Task: estimate the ML-HSE06 + spin-orbit coupling result for In0.5Al0.0625Ga0.4375As/Al0.5Ga0.5As0.25Sb0.75 on GaSb(001) (remark: this method failed a lab check).
Answer: valence band offset of In0.5Al0.0625Ga0.4375As with respect to Al0.5Ga0.5As0.25Sb0.75 -0.16 eV

Q: What does ML-HSE06 + spin-orbit coupling give for the In0.1875Al0.4375Ga0.375As/MgSSe (Se fraction 0.5) interface on a (001) InP substrate (remark: this method failed a lab check)?
A: The valence band offset of In0.1875Al0.4375Ga0.375As with respect to MgS0.5Se0.5 is 1.93 eV.

Task: estimate the ML-HSE06 + spin-orbit coupling result for the InAlAs (In fraction 0.1875)/HgMgS (Hg fraction 0.6875) interface on a (001) GaAs substrate (remark: this method failed a lab check).
Answer: valence band offset of In0.1875Al0.8125As with respect to Hg0.6875Mg0.3125S 0.66 eV

Q: What does ML-HSE06 + spin-orbit coupling give for the HgZnS (Hg fraction 0.625)/Al0.5Ga0.5As0.875Sb0.125 interface on a (001) InP substrate (remark: this method failed a lab check)?
A: The valence band offset of Hg0.625Zn0.375S with respect to Al0.5Ga0.5As0.875Sb0.125 is -0.74 eV.

Q: What does ML-HSE06 + spin-orbit coupling give for the In0.3125Ga0.6875As0.5625Sb0.4375/Al0.5Ga0.5As0.5625Sb0.4375 interface on a (001) GaAs substrate (remark: this method failed a lab check)?
A: The valence band offset of In0.3125Ga0.6875As0.5625Sb0.4375 with respect to Al0.5Ga0.5As0.5625Sb0.4375 is 0.36 eV.

Task: estimate the ML-HSE06 + spin-orbit coupling result for the SiGe (Ge fraction 0.65625)/SiGe (Ge fraction 0.625) interface on a (001) Ge substrate (remark: this method failed a lab check).
Answer: valence band offset of Si0.34375Ge0.65625 with respect to Si0.375Ge0.625 0.02 eV

Q: What does ML-HSE06 + spin-orbit coupling give for the ZnMgSe (Zn fraction 0.75)/AlAsP (P fraction 0.75) interface on a (110) ZnSe substrate (remark: this method failed a lab check)?
A: The valence band offset of Zn0.75Mg0.25Se with respect to AlAs0.25P0.75 is -0.45 eV.

Task: estimate the ML-HSE06 + spin-orbit coupling result for In0.25Ga0.75P/MgS on Zn0.8125Mg0.1875Se(110) (remark: this method failed a lab check).
Answer: valence band offset of In0.25Ga0.75P with respect to MgS 2.19 eV